These notes report only estimates from a machine-learned model of what the named methods would give, not calculations or measurements. Some random noise has been added.

The table lists the surrogate r2SCAN bulk-to-interface segregation energy for a single carbon interstitial at the interface between Al₀.₇Ca₀.₃O₁.₃₅ and SiGe₃(001) (remark: an idealized interface; a learned potential made the glass) as about -1.46 eV.
Result for a dopant-vacancy complex of composition Bi3AlV in germanium (remark: all defects neutral), surrogate HSE06 level, total vacancy-dopant binding energy: about 4.8 eV.
With surrogate HSE06, the binding energy Eb (> 0 is attractive) for neutral pair from neutral constituents for Bi on As's site next to Ge on B's site in cubic BAs (F-43m) is 0.0 eV.
If surrogate HSE06 is used for the Al_i defect attached to a vacancy decorated with four N on adjacent substitutional sites in diamond-cubic Ge (Fd-3m), the resulting attachment energy (one extra neutral interstitial joining a neutral cluster, positive if bound) is about 2.8 eV.
The short answer is that the surrogate HSE06 pairing energy (neutral defects, > 0 is attractive) for a defect pair of substitutional In and Nb at an interstitial site in diamond-cubic germanium is about 1.1 eV.
For a barium–beryllium defect pair (Ba_Si–Be_Ge) in zinc-blende SiGe (ordered alloy structure), we find the surrogate HSE06 binding energy (positive if they attract) (between neutral defects) to be about 1.5 eV.
For Cu(111) on Ni₂Si(210) with 1.3e15 atoms/cm² of hydrogen between them (remark: not checked against measurements), the relaxed adhesion energy (work per area to split the interface, minimized over which surface keeps the impurity) at the surrogate r2SCAN level of theory is about 1.5 J/m².
We consider MoN(0001) coated with Sn(100), with an amount of boron equivalent to 0.33 ML at the boundary (remark: this method has passed no lab check, and failed one on pairs that react), for which the surrogate r2SCAN+rVV10 relaxed separation energy per unit area is 1.3 J/m².
In this work, the film-substrate work of separation (including relaxation, with the impurity remaining on the surface where it is more stable) for the Mo(110)/Mo₂C(101) junction incorporating titanium at a dose of 1.3e15 cm^-2 (remark: not checked against measurements) at the surrogate r2SCAN level is 4.3 J/m².
Result for the Ag(111)/α-cristobalite-type SiO₂(111) interface with sulfur at an areal density of 5.7 nm^-2 (remark: this method failed a lab check: a work of adhesion's change between two substrates), surrogate r2SCAN+rVV10 level, work of adhesion (energy per area to part the interface into relaxed surfaces, leaving the impurity where the energy is lower): 0.4 J/m².
Based on surrogate HSE06, the binding energy E<sub>b</sub> (positive = bound) for neutral pair from neutral constituents for a Ni substitutional on Ge paired with a Nb substitutional on Ge (NiGe–NbGe) in zinc-blende Si<sub>0.5</sub>Ge<sub>0.5</sub> (F-43m, compositionally ordered alloy) is estimated at 1.6 eV.
We consider the dopant-decorated vacancy C2Ga2V in diamond cubic Si (Fd-3m), for which the surrogate HSE06 total neutral-cluster binding energy is 3.6 eV.
System: the dopant-decorated vacancy BSn2V in diamond-cubic Ge (Fd-3m) (remark: all defects neutral); functional: surrogate HSE06; total binding energy: 1.20 eV.
With the surrogate HSE06 functional, the binding energy (positive if they attract) (between neutral defects) for a germanium vacancy adjacent to a tungsten atom occupying a silicon lattice site in zinc-blende SiGe (ordered alloy phase) works out to 1.88 eV.
With surrogate r2SCAN, the segregation energy (negative when the best interface site is more stable than a site inside the semiconductor) for the aluminum interstitial sitting between the La (fcc) film and the Ge(110) surface (remark: an idealized interface) is about -3.25 eV.
